Within ML-r2SCAN meta-GGA, a (2 0 1) slab of Zr3O (Pmma) is found to have an E_surf of 1.88 J/m^2.